Surrogate-model predictions

Q: What does ML-HSE06 hybrid DFT give for the (Be_C–Sb_Si) defect complex in 4H-SiC (P6₃mc, #186)?
A: The binding energy E_b ((Be_C-Sb_Si)⁻¹ formed from Be_C⁻² + Sb_Si⁺¹, positive means attraction) is 1.68 eV.

Task: estimate the ML-estimated HSE06 hybrid DFT result for Ca on Hf's site next to interstitial Co in monoclinic HfO2 (P21/c).
Answer: binding energy E_b ((Ca_Hf-Coᵢ)⁻² formed from Ca_Hf⁻² + Coᵢ⁰, positive means attraction) 0.43 eV

Q: What does ML-predicted r2SCAN meta-GGA give for interstitial vanadium diffusion in zinc-blende GaP (charge state 0)?
A: The migration barrier is 1.11 eV.

Task: estimate the ML-estimated HSE06 hybrid DFT result for As on O's site next to N on O's site in β-Ga2O3 (C2/m).
Answer: binding energy E_b ((As_O-N_O)⁻² formed from As_O⁻¹ + N_O⁻¹, positive means attraction) -0.26 eV